{"compound": "ZrCu4Al8", "space_group": "I4/mmm", "system": "Al and Cu on each other's sites, charge: 0", "method": "ML-r2SCAN", "energy to exchange two nearby atoms [eV]": 0.46}
{"compound": "AsTeSe2", "space_group": "P1", "system": "Te and As on each other's sites, charge: 0", "method": "ML-r2SCAN", "energy to exchange two nearby atoms [eV]": 0.58}
{"compound": "AlZn2Cu3Rh6", "space_group": "Ama2", "system": "Rh and Al on each other's sites, charge: 0", "method": "ML-r2SCAN", "energy to exchange two nearby atoms [eV]": 0.46}
{"compound": "SrMg2AlN3", "space_group": "Pbca, #61", "system": "strontium–magnesium anti-site defect pair, charge: 0", "method": "ML-r2SCAN", "energy to exchange two nearby atoms [eV]": 2.51}
{"compound": "MgSiSbP", "space_group": "Cc", "system": "Mg and Si on each other's sites, charge: 0", "method": "ML-r2SCAN", "energy to exchange two nearby atoms [eV]": 1.62}
{"compound": "LaZrSi", "space_group": "I4/mmm, #139", "system": "lanthanum–zirconium anti-site defect pair, charge: 0", "method": "ML-r2SCAN", "energy to exchange two nearby atoms [eV]": 1.35}
{"compound": "NbVGa", "space_group": "Pnma, #62", "system": "niobium–vanadium anti-site defect pair, charge: 0", "method": "ML-r2SCAN", "energy to exchange two nearby atoms [eV]": 0.68}
{"compound": "Be2SeS", "space_group": "P-4m2, #115", "system": "sulfur–selenium anti-site defect pair, charge: 0", "method": "ML-r2SCAN", "energy to exchange two nearby atoms [eV]": -0.09}
{"compound": "CaAu2Si2", "space_group": "P4/nmm, #129", "system": "calcium–silicon anti-site defect pair, charge: 0", "method": "ML-r2SCAN", "energy to exchange two nearby atoms [eV]": 2.25}
{"compound": "Y5PdAl4", "space_group": "P4/mmm, #123", "system": "aluminum–palladium anti-site defect pair, charge: 0", "method": "ML-r2SCAN", "energy to exchange two nearby atoms [eV]": 0.30}
{"compound": "CdS", "space_group": "F-43m, #216", "system": "cadmium–sulfur anti-site defect pair, charge: 0", "method": "ML-r2SCAN", "energy to exchange two nearby atoms [eV]": 6.17}
{"compound": "Ca3SrCoO6", "space_group": "C2/c, #15", "system": "calcium–strontium anti-site defect pair, charge: 0", "method": "ML-r2SCAN+U", "energy to exchange two nearby atoms [eV]": 0.38}